Estimates for ideal, clean interfaces

crystal, method, remark, result
C2/c Cu6Sn5(100) on I4/mmm NbGa3(101), ML-estimated r²SCAN+rVV10, -, interface separation energy 2.4 J/m²
Ti8C5(0001)/PtTe2(0001), ML-estimated r²SCAN+rVV10, -, interface separation energy 2.6 J/m²
CuRhO2(10-14)/cubic ZrO2(110), ML-estimated r²SCAN+rVV10, -, interface separation energy 1 J/m²
PbF2(110)/ferroelectric orthorhombic HfO2(110), ML-estimated r²SCAN+rVV10, -, interface separation energy 1.5 J/m²
Mo3Ge(100)/β-W(100), ML-estimated r²SCAN+rVV10, -, interface separation energy 6.4 J/m²
ZrMo2(110)/La2TiO5(001), ML-estimated r²SCAN+rVV10, this method failed a lab check: work of separation, interface separation energy 2.4 J/m²
LiNbO2(0001)/YN(100), ML-estimated r²SCAN+rVV10, -, interface separation energy 0.9 J/m²
Ir(111)/RuGa2(001), ML-estimated r²SCAN+rVV10, this method failed a lab check: work of separation, interface separation energy 4.8 J/m²
LaGaO3(100)/SrNb2O6(010), ML-estimated r²SCAN+rVV10, -, interface separation energy 2.1 J/m²
Pd(001) on CoSi2(110) (fluorite structure), ML-estimated r²SCAN+rVV10, "this method has passed no lab check, and failed one on pairs that react", work of interfacial separation per unit area 4.2 J/m²
Ti3AlC2(0001)/ZrB12(111), ML-estimated r²SCAN+rVV10, -, interface separation energy 8.3 J/m²
LaYO3(110)/CaCrO4(110), ML-estimated r²SCAN+rVV10, -, interface separation energy 1.3 J/m²
AgCl(100)/Er2O2Se(01-11), ML-estimated r²SCAN+rVV10, -, interface separation energy 0.8 J/m²
CuPd(110) bonded to PbF2(110), ML-estimated r²SCAN+rVV10, this method failed a lab check: a work of adhesion's change between two substrates, work of interfacial separation per unit area 0.7 J/m²
Hf3Al3C5(0001)/YAg(111), ML-estimated r²SCAN+rVV10, -, interface separation energy 2.6 J/m²
Ta2N(10-10)/NaI(100), ML-estimated r²SCAN+rVV10, this method failed a lab check: work of separation, interface separation energy 0.7 J/m²